Predictions of a model fitted to DFT for materials that may not exist (not calculations)

triclinic Sc2Si3O9(01-1) slab (P-1), from the bulk band edges by ML-HSE06 hybrid DFT => electron affinity 2.3 eV
TmMn2BN (Cmcm) by ML-r2SCAN meta-GGA => bulk over shear modulus 1.3
hexagonal Ba3TiSb5 (P63/mcm) by ML-r2SCAN+rVV10 => mean phonon frequency 103 cm-1
Tl3Cr9O2Te13 (P-6) by ML-r2SCAN meta-GGA => vibrational free energy (200 K) -6 meV/atom